Estimated by a model fitted to DFT

zircon (ZrSiO₄), yttrium-rhenium pair (Y_Si–Re_Zr) / ML-predicted HSE06 hybrid DFT (remark: shallow levels aren't counted) / donor ionization energy (+1/0) 3.28 eV
4H-carborundum, chromium-arsenic pair (Crᵢ–As_Si) / ML-estimated HSE06 hybrid DFT (remark: shallow levels aren't counted) / donor ionization energy (+1/0) 0.67 eV
sapphire (aluminium oxide), zinc-tin pair (Zn_Al–Sn_Al) / ML-HSE06 hybrid DFT (remark: shallow levels aren't counted) / double donor level (+2/+1) below E_c 7.96 eV
alpha-quartz silicon dioxide, vacancy-phosphorus pair (V_O–P_O) / ML-predicted HSE06 hybrid DFT (remark: shallow levels aren't counted) / triple donor level (+3/+2) below E_c 7.29 eV
bixbyite indium sesquioxide, selenium-nitrogen pair (Se_O–N_O) / surrogate HSE06 hybrid DFT (remark: shallow levels aren't counted) / transition level (+5/+4) below E_c 2.17 eV
monoclinic gallia, carbon-rhenium pair (Cᵢ–Re_Ga) / ML-estimated HSE06 hybrid DFT (remark: shallow levels aren't counted) / triple donor level (+3/+2) below E_c 2.52 eV